Calculated results with some random noise added

Q: What does approximate DFT-HSE06 give for Sr on Hf's site next to interstitial Cu in monoclinic HfO2 (space group P21/c)?
A: The pairing energy ((Sr_Hf–Cuᵢ)⁻ from Sr_Hf²⁻ + Cuᵢ⁺, positive means attraction) is 0.72 eV.